crystal  space group  case  method  result
intermetallic La5Rh2Cu  Pnn2  -  ML-r²SCAN  lowest principal unscreened plasma frequency 1.88 eV
Nd2Te3  P1  at 300 K  ML-r²SCAN  coherence contribution to lattice thermal conductivity in percent 10.1